Machine-learning estimates, not calculations

YPtSb (110) deposited on BeSe (110)
functional: ML-r²SCAN+rVV10
work per unit area to separate the interface into two free surfaces: 0.68 J m-2

Ga (010) on wurtzite-type GaN (11−20)
functional: ML-r²SCAN+rVV10
remark: this method failed its lab check
reversible work per unit area to separate the interface into two free surfaces: 1.64 J m-2

P6/mmm TaB2(0001) on Pnma YCrO3(110)
functional: ML-r²SCAN+rVV10
remark: this method failed a lab check: work of separation
work per unit area to separate the interface into two free surfaces: 2.56 J m-2

SrS (100) deposited on Cu₂ZnGeTe₄ (001)
functional: ML-r²SCAN+rVV10
work per unit area to separate the interface into two free surfaces: 0.7 J m-2

LaZn (111) deposited on Ni₃N (0001)
functional: ML-r²SCAN+rVV10
work per unit area to separate the interface into two free surfaces: 3.19 J m-2

NiSi₂ (110) deposited on Cu₃Au (110)
functional: ML-r²SCAN+rVV10
work per unit area to separate the interface into two free surfaces: 2.88 J m-2

Al (111) deposited on HfB₁₂ (110)
functional: ML-r²SCAN+rVV10
work per unit area to separate the interface into two free surfaces: 2.86 J m-2

ScPt₃ (100) deposited on Ta₂GaC (0001)
functional: ML-r²SCAN+rVV10
work per unit area to separate the interface into two free surfaces: 6.1 J m-2

Al (100) deposited on InGaN₂ (010) [wurtzite (10-10)]
functional: ML-r²SCAN+rVV10
remark: this method failed a lab check: work of separation
work per unit area to separate the interface into two free surfaces: 2.28 J m-2

P-6m2 ZrTe(11-20) on Pm-3m SrMg(110)
functional: ML-r²SCAN+rVV10
work per unit area to separate the interface into two free surfaces: 1.19 J m-2

Pm-3m YMg(110) on Fm-3m RbCl(110)
functional: ML-r²SCAN+rVV10
remark: this method failed a lab check: work of separation
work per unit area to separate the interface into two free surfaces: 0.45 J m-2

CeO₂ (111) deposited on AlAs (111)A
functional: ML-r²SCAN+rVV10
work per unit area to separate the interface into two free surfaces: 2.24 J m-2

Ir₂P (110) deposited on ZnAl₂O₄ (110)
functional: ML-r²SCAN+rVV10
remark: this method failed a lab check: work of separation
work per unit area to separate the interface into two free surfaces: 1.36 J m-2

ErAs (100) deposited on Na₂S (111)
functional: ML-r²SCAN+rVV10
remark: this method failed a lab check: work of separation
work per unit area to separate the interface into two free surfaces: 0.49 J m-2

NaRhO₂ (10-14) deposited on MgF₂ (110)
functional: ML-r²SCAN+rVV10
work per unit area to separate the interface into two free surfaces: 0.89 J m-2

Ce (001) on CuAl2-type Ta₂Si (112)
functional: ML-r²SCAN+rVV10
remark: this method has passed no lab check, and failed one on pairs that react
reversible work per unit area to separate the interface into two free surfaces: 3.2 J m-2

LaRh (001) deposited on MgCN₂ (01-12)
functional: ML-r²SCAN+rVV10
remark: this method failed a lab check: work of separation
work per unit area to separate the interface into two free surfaces: 0.81 J m-2

Pnma Fe3C(010) on Pm-3m PdCu3(111)
functional: ML-r²SCAN+rVV10
work per unit area to separate the interface into two free surfaces: 3.71 J m-2

YMg (100) deposited on Ca₂AsI (10-11)
functional: ML-r²SCAN+rVV10
remark: this method failed a lab check: work of separation
work per unit area to separate the interface into two free surfaces: 0.87 J m-2

Nb₆C₅ (11-1) deposited on Ti₂InN (0001)
functional: ML-r²SCAN+rVV10
work per unit area to separate the interface into two free surfaces: 4.22 J m-2

Pm-3m ThRh3(100) on P21/m HfSe3(001)
functional: ML-r²SCAN+rVV10
remark: this method failed a lab check: work of separation
work per unit area to separate the interface into two free surfaces: 2.13 J m-2

Fm-3m HfN(100) on P63mc Ru7B3(11-20)
functional: ML-r²SCAN+rVV10
work per unit area to separate the interface into two free surfaces: 4.34 J m-2

RbN₃ (100) deposited on CuSbS₂ (001)
functional: ML-r²SCAN+rVV10
work per unit area to separate the interface into two free surfaces: 0.41 J m-2

R-3m KHoS2(0001) on R3m InSe(0001)
functional: ML-r²SCAN+rVV10
work per unit area to separate the interface into two free surfaces: 0.23 J m-2

I-42d AgInSe2(110) on Fm-3m PbS(100)
functional: ML-r²SCAN+rVV10
work per unit area to separate the interface into two free surfaces: 0.52 J m-2

Ru (0001) on berlinite-type AlPO₄ (10−12)
functional: ML-r²SCAN+rVV10
remark: this method failed a lab check: a work of adhesion's change between two substrates
reversible work per unit area to separate the interface into two free surfaces: 1.05 J m-2

P4132 Ta3Al2C(100) on Fd-3m Bi2Ir2O7(100)
functional: ML-r²SCAN+rVV10
work per unit area to separate the interface into two free surfaces: 4.94 J m-2

Li₃P (0001) deposited on Sb₂TeSe₂ (0001)
functional: ML-r²SCAN+rVV10
work per unit area to separate the interface into two free surfaces: 0.49 J m-2

Ti (10-10) deposited on BaSb₂O₆ (11-20)
functional: ML-r²SCAN+rVV10
remark: this method failed a lab check: work of separation
work per unit area to separate the interface into two free surfaces: 5.03 J m-2

Fm-3m PtSn2(111) on F-43m ZnS(111)B
functional: ML-r²SCAN+rVV10
remark: this method failed a lab check: work of separation
work per unit area to separate the interface into two free surfaces: 0.92 J m-2

Ni₃Sn₄ (001) deposited on PbTe (100)
functional: ML-r²SCAN+rVV10
remark: this method failed a lab check: work of separation
work per unit area to separate the interface into two free surfaces: 0.87 J m-2

RuO₂ (101) deposited on NbB (010)
functional: ML-r²SCAN+rVV10
work per unit area to separate the interface into two free surfaces: 4.62 J m-2